Q: What does ML-r²SCAN give for a-Y0.67Si0.33O1.67 (remark: a learned potential made the glass)?
A: The static dielectric constant ε_0 is 14.

Task: estimate the ML-r²SCAN+U+rVV10 result for ordered Rb2Zn0.25Hg0.75I4 [P-3, no. 147].
Answer: average electron effective mass 0.5 m₀

Task: estimate the ML-HSE06+SOC result for the Al0.875In0.125As/Al0.625Ga0.375As0.625Sb0.375 interface on a (001) InP substrate (remark: this method failed a lab check).
Answer: valence band offset (In0.125Al0.875As relative to Al0.625Ga0.375As0.625Sb0.375) -0.4 eV

Task: estimate the ML-r²SCAN result for a Ba3Pt gate on a-HfO2, with 7 O/nm² at the interface (remark: a learned potential made the glass).
Answer: work per unit area to separate the interface without relaxation 2.7 J m-2

Q: What does ML-r²SCAN give for crystalline Mo3Ta on amorphous HfSiO4 (remark: a learned potential made the glass; this method failed a lab check)?
A: The EWF is 4.2 eV.

Task: estimate the ML-r²SCAN result for amorphous lanthanum silicon scandium oxynitride (La0.37Si0.35Sc0.28O0.855N0.547) (remark: a learned potential made the glass).
Answer: predicted band gap (tail states included) 2.9 eV

Task: estimate the ML-r²SCAN+rVV10 result for Pt(001) on MoSi2(110) (molybdenum disilicide structure) (remark: this method failed a lab check).
Answer: W_sep 4.9 J m-2

Q: What does ML-HSE06 give for beta-NaHSO4 (100) (from the bulk band edges)?
A: The ionisation energy is 8.5 eV.